Machine-learning estimates, not calculations

{"formula": "4H-SiC", "case": "nearest-neighbour configuration of Ge substituting for Si and a single Cr interstitial", "xc": "estimated HSE06", "binding energy with pair and constituents neutral [eV]": -0.01}
{"formula": "alpha-Al2O3", "sg": "R-3c", "case": "complex of the Ti-on-Al substitution and substitutional Sr on the Al site at nearest-neighbour separation", "xc": "ML-estimated HSE06", "remark": "shallow levels aren't counted", "ε(0/-1) referenced to the valence band edge [eV]": 4.7}